Predictions of a model fitted to DFT:

[ML-r2SCAN+rVV10 with HSE06 band edges] lead(001) coating on β-silicon nitride-type silicon nitride (10−10): electron barrier = 3.60 eV
[ML-r2SCAN+rVV10 with HSE06 band edges] titanium nitride (001) coating on calcium titanate (100): electron barrier = 0.07 eV